# Predictions of a model fitted to DFT for materials that may not exist (not calculations)

According to ML-HSE06+SOC, the AlP0.5625As0.4375/Mg0.875Cd0.125S heterojunction, coherently strained to (001)-oriented Si (remark: this method failed a lab check) has an Ec(Cd0.125Mg0.875S) - Ec(AlAs0.4375P0.5625) of 0.24 eV. At the ML-HSE06+SOC level, the Ge/Ga0.4375In0.5625As heterojunction, coherently strained to (001)-oriented GaAs (remark: this method failed a lab check) shows an Ec(In0.5625Ga0.4375As) - Ec(Ge) of -0.36 eV. According to ML-HSE06+SOC, the InP/Ga0.375In0.625As heterojunction, coherently strained to (001)-oriented InAs (remark: this method failed a lab check) has an Ec(In0.625Ga0.375As) - Ec(InP) of -0.43 eV. At the ML-HSE06+SOC level, the Ge0.90625Si0.09375/Ga0.75Al0.25As heterojunction, coherently strained to (001)-oriented GaP (remark: this method failed a lab check) shows an Ec(Al0.25Ga0.75As) - Ec(Si0.09375Ge0.90625) of 0.13 eV. According to ML-HSE06+SOC, Si0.9375Ge0.0625/Si0.90625Sn0.09375 on Si(001) (remark: this method failed a lab check) has an Ec(Si0.90625Sn0.09375) - Ec(Si0.9375Ge0.0625) of -0.05 eV. At the ML-HSE06+SOC level, InAs/In0.4375Ga0.5625P on GaAs(110) (remark: this method failed a lab check) shows an Ec(In0.4375Ga0.5625P) - Ec(InAs) of 0.77 eV. At the ML-HSE06+SOC level, the InAs/MgS0.25Se0.6875Te0.0625 heterojunction, coherently strained to (001)-oriented InP (remark: this method failed a lab check) shows an Ec(MgS0.25Se0.6875Te0.0625) - Ec(InAs) of 1.24 eV. According to ML-HSE06+SOC, the ZnTe/AlSb0.75P0.25 heterojunction, coherently strained to (110)-oriented InP (remark: this method failed a lab check) has an Ec(AlP0.25Sb0.75) - Ec(ZnTe) of -0.55 eV.